Machine-learning estimates, not calculations

Task: estimate the surrogate r2SCAN+rVV10 result for Fd-3m LaNi2(110) on P42/mmc PtS(101) (remark: this method failed a lab check: work of separation).
Answer: work of separation 2.89 J/m2

Task: estimate the surrogate r2SCAN+rVV10 result for monoclinic AlNbO4(20-1)/tetragonal BaO2(001).
Answer: work of separation 0.61 J/m2

Task: estimate the surrogate r2SCAN+rVV10 result for I4/mcm Ta5Si3(101) on Cmc21 Ge2ON2(110) (remark: this method failed a lab check: work of separation).
Answer: work of separation 3.44 J/m2

Q: What does surrogate r2SCAN+rVV10 give for P-1 Nb2Se9(010) on R-3m KHoS2(10-14)?
A: The work of separation is 0.52 J/m2.

Q: What does surrogate r2SCAN+rVV10 give for I41/amd Mo2N(001) on P6/mmm BaAg5(10-10)?
A: The work of separation is 1.91 J/m2.

Q: What does surrogate r2SCAN+rVV10 give for tetragonal Ti5Te4(110)/rhombohedral PdCoO2(01-15)?
A: The work of separation is 2.57 J/m2.

Task: estimate the surrogate r2SCAN+rVV10 result for β-Ta2N(11-2-1)/chalcopyrite CuAlTe2(110) (remark: this method failed a lab check: work of separation).
Answer: work of separation 1.99 J/m2

Q: What does surrogate r2SCAN+rVV10 give for B1 LaBi(100)/TaN(10-10) (P-6m2)?
A: The work of separation is 1.23 J/m2.

Task: estimate the surrogate r2SCAN+rVV10 result for cubic BaO(100)/cubic ScPdSb(100).
Answer: work of separation 0.92 J/m2

Q: What does surrogate r2SCAN+rVV10 give for cubic CoSi2(111)/L12 TmIn3(110)?
A: The work of separation is 2.24 J/m2.

Q: What does surrogate r2SCAN+rVV10 give for orthorhombic InOF(101)/cubic PbSe(110)?
A: The work of separation is 0.76 J/m2.

Task: estimate the surrogate r2SCAN+rVV10 result for I-4 ZnGa2Te4(100) on Pm-3m KZnF3(100).
Answer: work of separation 0.25 J/m2